Estimates from a network trained on simulations for materials that may not exist (not first-principles results)

[ML-RPBE] tetragonal NbNi2B2 (No. 139), (112) slab: adsorption energy of H by RPBE = -0.55 eV
[ML-DFT-r2SCAN] tetragonal Ti4CN3 (No. 139), (105) slab: adsorption energy of NH3 by r2SCAN = -0.77 eV
[ML-DFT-r2SCAN] cubic ScCo10B3 (No. 225), (110) slab: adsorption energy of H by r2SCAN = -0.89 eV
[an ML model of the study of adsorption in HSE06+D4 (starting from r²SCAN's structures)] orthorhombic Lu4Ga6O15 (No. 46), (100) slab: adsorption energy of H by HSE06+D4 = -0.94 eV
[ML-RPBE] hexagonal Y3Ni22Sn3W7 (No. 194), (10-12) slab: adsorption energy of HCOO by RPBE = -2.50 eV
[ML-DFT-r2SCAN] orthorhombic Fe3Co12AsS32 (No. 65), (221) slab: adsorption energy of F by r2SCAN = -0.10 eV
[an ML model of the study of adsorption in HSE06 (starting from r²SCAN's structures)] monoclinic Ti6Ge (No. 12), (20-1) slab: adsorption energy of S by HSE06 = -3.68 eV
[ML-DFT-r2SCAN] trigonal Sr2Cu (No. 164), (0001) slab: adsorption energy of CO by r2SCAN = -0.94 eV
[ML-DFT-r2SCAN] trigonal Nb2Hf2C3 (No. 164), (0001) slab: adsorption energy of H by r2SCAN = -1.48 eV
[an ML model of the study of adsorption in HSE06 (starting from r²SCAN's structures)] tetragonal MgNiSi2P4 (No. 82), (100) slab: adsorption energy of S by HSE06 = -1.50 eV
[ML-RPBE] orthorhombic Ca2PtIn3 (No. 59), (111) slab: adsorption energy of C by RPBE = 3.26 eV
[ML-RPBE] rhombohedral CrRh4Ge2 (No. 166), (10-14) slab: adsorption energy of H by RPBE = -0.49 eV
[ML-DFT-r2SCAN] orthorhombic ZrPdAu (No. 62), (210) slab: adsorption energy of NH3 by r2SCAN = -1.26 eV
[ML-RPBE] trigonal Ag5Bi2O6 (No. 162), (11-21) slab: adsorption energy of O by RPBE = 2.44 eV
[an ML model of the study of adsorption in HSE06+D4 (starting from r²SCAN's structures)] Ag3Au4Ga (I4/mmm), (001) surface: adsorption energy of S by HSE06+D4 = -0.55 eV
[ML-DFT-r2SCAN] Y2Ge2Te3O12 (P42/nmc), (100) surface: adsorption energy of S by r2SCAN = 0.37 eV
[ML-DFT-r2SCAN] Sr2Ir3O8 (R-3m), (0001) surface: adsorption energy of H by r2SCAN = -0.59 eV
[ML-RPBE] Ga3AlGe3 (C2/m), (20-1) surface: adsorption energy of H by RPBE = 0.09 eV
[an ML model of the study of adsorption in HSE06 (starting from r²SCAN's structures)] hexagonal FeTa4P8 (No. 194), (0001) slab: adsorption energy of H by HSE06 = -0.45 eV
[ML-RPBE] Pt3GeIn5 (P2/m), (001) surface: adsorption energy of O by RPBE = 1.09 eV
[ML-RPBE] tetragonal SmMg3Bi (No. 129), (102) slab: adsorption energy of CO by RPBE = -0.87 eV
[ML-DFT-r2SCAN] Hf2Nb5AlN5 (P63/mmc), (10-10) surface: adsorption energy of OH by r2SCAN = -2.04 eV
[ML-RPBE] orthorhombic Sr2Ni3Ga (No. 69), (117) slab: adsorption energy of COOH by RPBE = -1.63 eV
[an ML model of the study of adsorption in HSE06 (starting from r²SCAN's structures)] orthorhombic AlHfC2 (No. 38), (100) slab: adsorption energy of O by HSE06 = -1.04 eV
[ML-RPBE] TiZn3 (P63/mmc), (0001) surface: adsorption energy of H by RPBE = -0.25 eV
[ML-RPBE] monoclinic Sc2ZrTe3 (No. 12), (010) slab: adsorption energy of H by RPBE = -0.56 eV
[an ML model of the study of adsorption in HSE06 (starting from r²SCAN's structures)] hexagonal HfZrIr3Os3 (No. 194), (10-10) slab: adsorption energy of S by HSE06 = -2.97 eV
[ML-BEEF-vdW, on RPBE's structures] triclinic Nb7PtSi8 (No. 2), (01-1) slab: adsorption energy of S by BEEF-vdW = -1.81 eV
[ML-RPBE] tetragonal Co3Ni3In2Al4 (No. 123), (001) slab: adsorption energy of H by RPBE = -0.04 eV
[ML-RPBE] YSb (Fm-3m), (100) surface: adsorption energy of CO by RPBE = -0.44 eV
[ML-RPBE] trigonal Pt3InSn4Sb (No. 156), (0001) slab: adsorption energy of CO by RPBE = -0.12 eV
[ML-RPBE] tetragonal MnGaSn (No. 139), (001) slab: adsorption energy of N by RPBE = 0.67 eV